Surrogate-model predictions

ML-estimated r²SCAN+rVV10 predicts that orthorhombic Y3Ge5(010) on a tetragonal Ti5Te4(110) substrate has an ideal work of separation (W_sep) of 0.93 J/m².
ML-estimated r²SCAN+rVV10 gives orthorhombic Ti9Se2(010) on a cubic Rh(111) substrate an ideal work of separation (W_sep) of 3.85 J/m².
ML-estimated r²SCAN+rVV10 gives cubic AlP(100) on a trigonal CaCd2Sb2(0001) substrate an ideal work of separation (W_sep) of 1.08 J/m².
ML-estimated r²SCAN+rVV10 gives hexagonal ZrB2(11-20) on a TiO2(112) [I41/amd] substrate (remark: this method failed a lab check: work of separation) an ideal work of separation (W_sep) of 1.73 J/m².
ML-estimated r²SCAN+rVV10 gives Imm2 Cu2GeTe3(010) on Cmce Ga(111) an ideal work of separation (W_sep) of 0.86 J/m².
ML-estimated r²SCAN+rVV10 gives tetragonal TiAl3(001) on an orthorhombic Rh2O3(100) substrate (remark: this method failed a lab check: work of separation) an ideal work of separation (W_sep) of 4.29 J/m².
ML-estimated r²SCAN+rVV10 predicts that orthorhombic Zr3AlN(021) on a tetragonal NbPd3(112) substrate has an ideal work of separation (W_sep) of 4.01 J/m².
ML-estimated r²SCAN+rVV10 predicts that orthorhombic BiGaO3(010) on an orthorhombic AlGaN2(100) [wurtzite (11-20)] substrate has an ideal work of separation (W_sep) of 1.53 J/m².